formula  symmetry  theory  remark  result
PrNi<sub>33</sub>RuO<sub>35</sub>  P-1  ML-r²SCAN  -  energy of formation -1.2 eV per atom
face-centered cubic Au(110) contact to wolframite-type InNbO<sub>4</sub>(010)  -  ML-r²SCAN+rVV10 with HSE06 band edges  this method failed a lab check  electron barrier 1.9 eV
Na<sub>2</sub>CdH<sub>5</sub>  Cm  ML-r²SCAN  without LO-TO splitting  top optical phonon 2030 cm⁻¹
TiO<sub>2</sub>-GeO<sub>2</sub> glass (48 mol% GeO<sub>2</sub>, balance TiO<sub>2</sub>)  -  ML-r²SCAN+rVV10  a learned potential made the glass  density 3.9 g/cm³